Estimated by a model fitted to DFT

| Crystal | Functional | Remark | Ideal work of separation [J/m2] |
|---|---|---|---|
| NiSi2(110) on TaB2(10-11) | ML-predicted r²SCAN+rVV10 | - | 2.3 |
| Mo(111) on ε-GaSe(0001) | ML-predicted r²SCAN+rVV10 | this method failed a lab check: work of separation | 1.2 |